MoCu7Tl2Na14K7O20 in P-1 was studied in ML-DFT (r2SCAN), where its electron effective mass equals 1.93 electron masses.
Ag2RbPSe4 in I-42m was studied in ML-r²SCAN+rVV10, where its electron effective mass equals 0.227 electron masses.